Estimated by a model fitted to DFT

formula & method & remark & result \\
\hline
Cmcm La$_3$TaO$_7$ (100)/Fd-3m La$_2$Sn$_2$O$_7$ (100) & ML-estimated r2SCAN+rVV10 & - & separation work 3.54 J/m2 \\
Ca (001)–Al$_2$O$_3$ (11−20) (corundum type) interface & ML-estimated r2SCAN+rVV10 & this method failed a lab check: a work of adhesion's change between two substrates & ideal work of separation (W$_{sep}$) 1.46 J/m2 \\
Im-3m Mo (100)/R-3 Ba$_2$BiSbO$_6$ (01-12) & ML-estimated r2SCAN+rVV10 & this method failed a lab check: work of separation & separation work 1.14 J/m2 \\
P4$_3$2$_1$2 Y$_2$Ge$_2$O$_7$ (001)/Fd-3m ZnAl$_2$S$_4$ (100) & ML-estimated r2SCAN+rVV10 & - & separation work 1.39 J/m2 \\
Pm-3m Ti$_3$AlN (110)/F-43m AgI (110) & ML-estimated r2SCAN+rVV10 & this method failed a lab check: work of separation & separation work 1.88 J/m2 \\
Fm-3m Pd (100)/Pnnm CuSe$_2$ (010) & ML-estimated r2SCAN+rVV10 & - & separation work 2.17 J/m2 \\
I4/mmm ZrAl$_3$ (001)/Fm-3m Co$_2$MnSi (111) & ML-estimated r2SCAN+rVV10 & - & separation work 4.01 J/m2 \\
Pd (001)–aluminium diboride-structured YB$_2$ (10−11) interface & ML-estimated r2SCAN+rVV10 & this method has passed no lab check, and failed one on pairs that react & ideal work of separation (W$_{sep}$) 3.83 J/m2 \\